Estimates, from a fitted model

For each compound: ML-estimated formation enthalpy per atom [eV/atom]; ML-estimated CTE [10⁻⁶/K]
Ho1.9Co0.1O3: -3.80, 8.4
FeSBr: -0.63, 20.6
Nb5P3: -0.93, 8.4
CaCo2 (space group Imma): -0.03, 14.9
Sc8Se: -0.51, 11.9
K3Hg2: -0.19, 48.1
Mg2.2Ba0.8Sb2: -0.80, 14.1
LuTe5 (space group F-43m): -0.59, 15.7
FRhSe (space group P3m1): -1.06, 12.1
Cs2Hg9Se7Cl12: -0.77, 30.0
Nb2Fe: -0.05, 8.3
Al13BMoW: -0.17, 13.4
MnMo2 (space group Fd-3m): 0.04, 8.5
GaLiNb2O8Sr: -2.82, 10.4
YbC3O9: -1.87, 12.8
MnAl2: -0.22, 15.3
As2P5ClO10: -1.83, 22.6
Ru2As3 (space group C2/m): -0.35, 9.1
YGaS3: -1.66, 10.2
ScSn3: -0.45, 17.9
ZnPbF4: -2.48, 17.0
Sr3Si4: -0.47, 14.3
Ag8GeO6 (space group F-43m): -0.50, 11.9
Mg3AlN3: -1.12, 9.1